{"formula": "Si3Ge(112) [P-4m2] [diamond structure (110)]/NaBiO3(0001) [R-3] junction", "xc": "ML-r²SCAN+rVV10", "minimum distance across the interface d_min [Å]": 1.58}
{"formula": "P42/mnm MoO2(100) on Fd-3m La2Sn2O7(100)", "xc": "ML-r²SCAN+rVV10", "minimum distance across the interface d_min [Å]": 1.80}
{"formula": "Ta(111) [Im-3m]/Ir2P(110) [Fm-3m] junction, coincidence cell 4", "xc": "ML-r²SCAN+rVV10", "minimum distance across the interface d_min [Å]": 2.44}
{"formula": "SrTe(100) [Fm-3m]/FeP2(101) [Pnnm] junction", "xc": "ML-r²SCAN+rVV10", "minimum distance across the interface d_min [Å]": 2.74}